These notes report only estimates from a machine-learned model of what the named methods would give, not calculations or measurements. Some random noise has been added.

ML-HSE06 | interstitial C and the S_N substitutional defect side by side in Si3N4 | pair stabilization energy (energy saved by combining two neutral defects into a neutral complex) | 3.12 eV
In this work, the association energy (energy released on pairing, with all species neutral) for one O atom in an interstitial position directly beside a single Sb atom replacing Si in α-quartz SiO2 at the ML-HSE06 level is 4.56 eV.
Evaluating the neutral binding energy (referenced to the two isolated neutral defects, positive if pairing is favoured) for a complex of the Mo interstitial and an interstitial Sc atom at nearest-neighbour separation in Cu2O with ML-HSE06 gives about 2.1 eV.
ML-HSE06 defect-pair binding energy for the Zr_i defect in the first coordination shell of substitutional Cu on the Ge site in quartz-type GeO2 (remark: all defects neutral): about 6.9 eV.
The short answer is that the ML-HSE06 pair binding energy for substitutional S on the O site and As occupying one Hf site in adjacent positions in the HfO2 (P21/c) lattice (remark: all defects neutral) is 0.3 eV.
For the first-neighbour pair formed by the Ni_i defect and one B atom in an interstitial position in In0.5Ga0.5As, with In and Ga in alternate (001) planes (the real alloy is mostly random), the neutral complex binding energy at the ML-HSE06 level of theory is about 1.5 eV.
Q: What is the ML-HSE06 neutral-pair binding energy (positive when the pair is more stable than its separate neutral parts) for Ca substituting for B and substitutional P on the N site in adjacent positions in the cubic BN lattice? A: -0.76 eV.
If ML-HSE06 is used for CeO2 with a single Zr interstitial sitting right next to an extra O atom between lattice sites (remark: all defects neutral), the resulting defect-pair binding energy is 2.43 eV.
ML-HSE06 | a single Hf interstitial adjacent to the W interstitial in wurtzite BeO | pair stabilization energy (energy saved by combining two neutral defects into a neutral complex) | -0.1 eV
Using ML-HSE06, we find that the neutral binding energy (referenced to the two isolated neutral defects, positive if pairing is favoured) for the first-neighbour pair formed by substitutional Sn on the W site and C at a site normally held by W in WSe2 (P63/mmc) is 0.79 eV.
System: Se at a site normally held by O as a nearest neighbour of Al occupying one Ce site in fluorite CeO2; functional: ML-HSE06; neutral-state binding energy: 2.56 eV.
When the B_Ti substitutional defect as a nearest neighbour of the Bi_O substitutional defect in SrTiO3 is treated with ML-HSE06, the pair dissociation energy (energy needed to split the neutral pair into isolated neutral defects) is about 3.3 eV.
With the ML-HSE06 functional, the association energy (energy released on pairing, with all species neutral) for the Cl_i defect in the first coordination shell of an extra Pd atom between lattice sites in zinc-blende ZnS works out to about 2.47 eV.
For a system consisting of an extra Cl atom between lattice sites adjacent to the Y-on-Ti substitution in rutile TiO2, the ML-HSE06 binding energy (neutral pair relative to its separate neutral parts, positive if bound) is about 1.1 eV.
ML-HSE06 puts the pair binding energy (neutral charge states, negative if unbound) for a single Pt interstitial taken up by the V_Ga defect in GaN (P63mc) at about 7.75 eV.
Using ML-HSE06, we find that the association energy (energy released on pairing, with all species neutral) for the nearest-neighbour pair of Bi substituting for Ge and an empty Ge lattice site in GeO2 (P42/mnm) is 3.71 eV.
The ML-HSE06 prediction for the defect-pair binding energy of the first-neighbour pair formed by substitutional Re on the Zn site and interstitial Au in ZnTe (F-43m) (remark: all defects neutral) is 1.88 eV.
For Y substituting for W next to a single Zn adatom in monolayer WS2 (remark: all defects neutral), the ML-HSE06 pairwise binding energy is 1.92 eV.
